Estimates for ideal, clean interfaces

We ran surrogate r2SCAN+rVV10 on Fm-3m TiC(100) on F-43m BN(110) (remark: this method failed a lab check: work of separation) and found that its interface separation energy is 0.55 J m-2. We ran surrogate r2SCAN+rVV10 on the fluorite-structured CdF₂ (111)–Ga (010) interface (remark: this method failed a lab check: a work of adhesion's change between two substrates) and found that its work of interfacial separation per unit area is 0.99 J m-2. When cubic Ba₃SnO (111) covered by trigonal PtSe₂ (0001) is calculated with surrogate r2SCAN+rVV10, the interface separation energy is 1.44 J m-2. We ran surrogate r2SCAN+rVV10 on cubic C (100) covered by tetragonal Hf₃Si₂ (100) (remark: this method failed a lab check: work of separation) and found that its interface separation energy is 4.76 J m-2. When tetragonal CdAs₂ (100) covered by hexagonal TaB₂ (0001) is calculated with surrogate r2SCAN+rVV10 (remark: this method failed a lab check: work of separation), the interface separation energy is 2.48 J m-2. We ran surrogate r2SCAN+rVV10 on the ilmenite-structured ZnTiO₃ (101̄4)–Rh (111) interface (remark: this method failed a lab check: a work of adhesion's change between two substrates) and found that its work of interfacial separation per unit area is 1.39 J m-2. We ran surrogate r2SCAN+rVV10 on fcc Cu (110) covered by hexagonal Hf₅Ge₃ (0001) and found that its interface separation energy is 3.71 J m-2. When orthorhombic AgCu₂PS₄ (010) covered by Mn5Si3-type Ti₅Si₃ (0001) is calculated with surrogate r2SCAN+rVV10 (remark: this method failed a lab check: work of separation), the interface separation energy is 2.74 J m-2. We ran surrogate r2SCAN+rVV10 on orthorhombic SrZrO₃ (010) covered by orthorhombic YCuS₂ (100) and found that its interface separation energy is 1.15 J m-2. When Im-3m W(111) on I41/a CaWO4(001) is calculated with surrogate r2SCAN+rVV10 (remark: this method failed a lab check: work of separation), the interface separation energy is 1.84 J m-2. We ran surrogate r2SCAN+rVV10 on monoclinic TaTe₂ (201̄) covered by tetragonal Fe₂B (211) and found that its interface separation energy is 1.02 J m-2. We ran surrogate r2SCAN+rVV10 on rhombohedral perovskite LaCuO₃ (112̄0) covered by L12 VRh₃ (110) and found that its interface separation energy is 4.12 J m-2.